Read every value below as a machine-learned estimate of what the stated method would give, not as a calculation or measurement. Some random noise has been added.

Within the estimated HSE06 approximation, the binding energy (energy cost of separating the pair) for neutral pair from neutral constituents for the complex formed by chromium at an interstitial site and titanium at an interstitial site in elemental silicon (Si) takes the value 0.49 eV.
At the estimated HSE06 level, the interstitial trapping energy (energy before capture minus energy after, neutral charge states throughout) for a single Nb interstitial attached to a vacant site bordered by one Al in substitutional positions in diamond-cubic germanium (Fd-3m) is about 2.88 eV.
We consider the Ru (0001)/SrO (001) interface with 8.7e14 N atoms per square centimetre (remark: this method failed a lab check: a work of adhesion's change between two substrates), for which the estimated r2SCAN+rVV10 work of separation after relaxation is 0.8 J m⁻².
In estimated r2SCAN, the interface segregation energy associated with F at an interstitial site sitting between the Ti<sub>3</sub>Cu<sub>4</sub> film and the Ge (001) surface (remark: an idealized interface) is -1.67 eV.
Note that the estimated HSE06 neutral binding energy (referenced to the two isolated neutral defects, positive if pairing is favoured) for the nearest-neighbour configuration of Mg at a site normally held by Te and H on the Mo sublattice in single-layer MoTe<sub>2</sub> is about 2.4 eV.
The estimated r2SCAN+rVV10 number for the relaxed work of separation of Al (001) on Al-terminated AlB<sub>2</sub> (0001) with 3.2e14 Mg atoms per square centimetre where the two meet (remark: this method has passed no lab check, and failed one on pairs that react) is about 1.9 J m⁻².
The short answer is that the estimated HSE06 binding energy (positive if they attract) (between neutral defects) for a Ba–B defect pair (Ba_La–B_i) in rhombohedral lanthanum aluminate is 5.03 eV.
Evaluating the bulk-to-interface segregation energy for one Ru atom in an interstitial position at the interface of Al on Si (111) (remark: an idealized interface) with estimated r2SCAN gives -3.1 eV.
